Rough figures, taken from calculations and perturbed at random

[approximate r2SCAN] zinc-blende GaAs, vacancy-mediated Sc_Ga (V_Ga partner) with charge -3: migration energy (in all three dimensions) = 2.33 eV
[approximate HSE06] InGaZnO4, diffusing P interstitials in charge state +5, ordered crystalline (remark: In r2SCAN a form with the displaced host atom further from the guest, or the host further rearranged, lies up to 0.3 eV below the lowest compact form): migration barrier (along [0 1 0]) = 2.69 eV
[approximate r2SCAN] HfZrO4 (Pc), migration of interstitial H, ordered ferroelectric, charge +1: long-range migration barrier (within the (0 1 0) plane) = 0.8 eV
[approximate HSE06] bixbyite In2O3 (Ia-3), single Hf atom replacing In as a nearest neighbour of substitutional N on the O site: energy of the +2/+1 transition below the conduction band bottom = 1.46 eV
[approximate HSE06] α-quartz SiO2, 1NN complex of one Hf atom in place of a host Si atom with the Sn-on-Si substitution: binding energy (positive if they attract) (Hf_Si(0) + Sn_Si(0) + h⁺ → Hf_Si–Sn_Si(+1)) = -0.15 eV
[approximate HSE06] B4 ZnO, 1NN complex of a single N atom replacing O with N on the O sublattice (remark: the host may rearrange around N_O–N_O(+3)): +3/+2 ionization level above the VBM = 0.74 eV
[approximate HSE06] monoclinic HfO2 (P21/c), Mg at a Hf site paired with substitutional Nb on the Hf sublattice (remark: the host may rearrange around Mg_Hf–Nb_Hf(+1)): binding energy (positive if they attract) (Mg_Hf(0) + Nb_Hf(+1) → Mg_Hf–Nb_Hf(+1)) = 0.13 eV
[approximate HSE06] 3C-SiC, B-on-C substitution as a nearest neighbour of H at an interstitial site: thermodynamic charge transition level (+1/0) from the valence band = 0.01 eV
[approximate HSE06] β-Ga2O3 (C2/m), substitutional N on the O site and one Cl atom in place of a host O atom on neighbouring sites (remark: Cl_O–N_O(+4) may not be converged): +4/+2 level relative to the VBM = 1.01 eV
[approximate HSE06] w-AlN, Zn substituting for Al next to one Li atom in place of a host Al atom: defect-pair binding energy for Li_Al(0) + Zn_Al(-1) → Li_Al–Zn_Al(-1) = -0.11 eV
[approximate HSE06] zinc-blende InP (F-43m), complex of beryllium in place of one indium atom and zinc in place of one indium atom (remark: the host may rearrange around Be_In–Zn_In(0)): fixed-charge binding energy for Be_In(-1) + Zn_In(-1) + 2 h⁺ → Be_In–Zn_In(0) = 0.61 eV
[approximate HSE06] β-Si3N4, nearest-neighbour configuration of interstitial H and a single Si atom replacing N: pair binding energy at total charge +2 = -0.91 eV
[approximate HSE06] θ-Al2O3 (C2/m), vacant Al site and a single Si atom replacing Al on neighbouring sites (remark: the host may rearrange around Si_Al–v_Al(+1); the host may rearrange around Si_Al–v_Al(0)): CBM-referenced depth of ε(+1/0) = 5.91 eV
[approximate HSE06] ZrO2 (P21/c), Pd migration by the interstitial mechanism, monoclinic, charge +2: rate-limiting migration barrier (within the (1 0 0) plane) = 3.53 eV
[approximate HSE06] Si2N2O (Cmc21), O on N's site next to a vacancy of Si (remark: O_N–v_Si can rearrange into a lower defect; v_Si can rearrange into a lower defect): energy gain upon O_N(+1) + v_Si(-1) → O_N–v_Si(0) = 2.94 eV
[approximate HSE06] wurtzite BeO (P63mc), nearest-neighbour configuration of one H atom in an interstitial position and one Li atom in place of a host Be atom: binding energy of the neutral pair = 6.45 eV
[approximate HSE06] wurtzite GaN (P63mc), Mn on the Ga sublattice as a nearest neighbour of the Ca_Ga substitutional defect: binding energy of the 0 complex = 0.88 eV
[approximate HSE06] cubic ZnS, substitutional silver on the zinc sublattice paired with a hydrogen atom at an interstitial site: association energy for Ag_Zn(-1) + H_i(-1) → Ag_Zn–H_i(-2) = -0.41 eV
[approximate HSE06] cubic BN, S on the N site (remark: at or just beyond a band edge in HSE06): location of ε(+1/-1) above the valence band edge = 6.01 eV
[approximate HSE06] rutile GeO2, As on Ge's site next to a vacancy of O: binding energy associated with As_Ge(+1) + v_O(+2) → As_Ge–v_O(+3) = -0.99 eV
[approximate HSE06] rock-salt MgO, F_O-N_O pair: location of ε(+2/+1) above the valence band edge = 0.28 eV
[approximate HSE06] zinc-blende GaP, Te replacing a P atom (remark: the host may rearrange around Te_P(-1); at or just beyond a band edge in HSE06): +1/-1 level relative to the VBM = 2.74 eV
[approximate HSE06] silicon, Al on Si's site next to Te on Si's site: binding energy in the neutral charge state = 1.91 eV
[approximate HSE06] diamond-cubic Ge (Fd-3m), B_Ge-Li_i pair: binding energy (attraction positive) for B_Ge(-1) + Li_i(+1) → B_Ge–Li_i(0) = -0.04 eV